These calculated values have been blurred a little, so none is exact

Q: What does approximate HSE06 give for the nearest-neighbour pair of the O-on-F substitution and O at a site normally held by F in CaF2 (space group Fm-3m)?
A: The energy of the +2/+1 transition below the conduction band bottom is 7.09 eV.

Q: What does approximate HSE06 give for B in place of one Ga atom next to an As vacancy in zinc-blende GaAs (space group F-43m) (remark: the host may rearrange around B_Ga–v_As(-1); B_Ga–v_As can rearrange into a lower defect)?
A: The E_C − ε(+1/-1) is 0.14 eV.

Q: What does approximate HSE06 give for O on Se's site next to a vacancy of W in bulk 2H-WSe2?
A: The -2/-3 thermodynamic level below the CBM is -0.14 eV.

Q: What does approximate HSE06 give for W on Hf's site next to interstitial H in HfZrO4 (space group Pc) (an ordered alloy)?
A: The depth of the 0/-1 level below the CBM is 1.31 eV.

Task: estimate the approximate HSE06 result for interstitial H next to interstitial H in Cu2O (space group Pn-3m) (remark: the host may rearrange around H_i–H_i(-2)).
Answer: 0/-2 level below the conduction band minimum 0.46 eV

Q: What does approximate HSE06 give for a nearest-neighbor pair of a missing Si atom and a C atom occupying a Si site in alpha-quartz SiO2 (space group P3221) (remark: the host may rearrange around C_Si–v_Si(-1); C_Si–v_Si(-2) has rearranged away from the named sites; the host may rearrange around C_Si–v_Si(-2); C_Si–v_Si(-2) may not be converged; C_Si–v_Si can rearrange into a lower defect)?
A: The E_C − ε(-1/-2) is 4.3 eV.

Q: What does approximate HSE06 give for a Li_Ga substitution paired with a Li atom at an interstitial site in monoclinic Ga2O3?
A: The depth of the +1/0 level below the CBM is 3.47 eV.